compound, space group, theory, result
sodium thallium lead chloride NaTlPb2Cl6, #146, ML-r²SCAN shifted to the HSE06 gap+SOC, Δn (long-wavelength limit) 0.035
Ca2NiSn6, Fm-3m, ML-DFT (r2SCAN), imaginary dielectric function ε2 (interband only) at 1 eV 49.1
Bi4PbSi5O18, #6, ML-DFT (r2SCAN), Fröhlich coupling constant α for holes 6.6
intermetallic TiMnNiAl, #216, ML-DFT (r2SCAN), hydrostatic bulk modulus 195 GPa
AlZn10, Imm2, ML-DFT (r2SCAN), mean acoustic wave velocity 2.22 km/s
Ag2TeSiSe4, Pmn21, ML-DFT (r2SCAN), Frohlich constant for electrons 0.71
Zn5Te4Se, #82, ML-r²SCAN+rVV10, electron m* (∥ c) 0.131 m0
intermetallic TaRh3Zn2, #65, ML-DFT (r2SCAN), hydrostatic bulk modulus 214 GPa